Machine-learning estimates, not calculations

A complex of substitutional calcium on the hafnium site and substitutional selenium on the oxygen site (Ca_Hf–Se_O) in m-hafnium oxide was studied in estimated hybrid DFT (HSE06), where its binding energy (positive if they attract) (Ca_Hf(-2) + Se_O(+2) → Ca_Hf–Se_O(0)) equals 1.7 eV.

A complex of substitutional strontium on the zinc site and substitutional tungsten on the indium site (Sr_Zn–W_In) in monoclinic IGZO [P2/m, #10] (an ordered alloy) was studied in ML-hybrid DFT (HSE06), where its binding energy (positive if they attract) (Sr_Zn(0) + W_In(+2) → Sr_Zn–W_In(+2)) equals 0.11 eV.

Al on Si's site next to interstitial N in diamond cubic Si [Fd-3m] was studied in ML-predicted hybrid DFT (HSE06), where its binding energy (positive if they attract) (Al_Si(-1) + N_i(+1) → Al_Si–N_i(0)) equals 1.15 eV.

A complex of substitutional silver on the gallium site and substitutional arsenic on the gallium site (Ag_Ga–As_Ga) in gallium nitride was studied in estimated hybrid DFT (HSE06), where its binding energy (positive if they attract) (Ag_Ga(-2) + As_Ga(+2) → Ag_Ga–As_Ga(0)) equals 2.02 eV.